Surrogate-model predictions

* zinc-blende GaP (F-43m), Be-on-Ga substitution and the Al_Ga substitutional defect on neighbouring sites: ML-estimated HSE06 pair binding energy at total charge -1 0.01 eV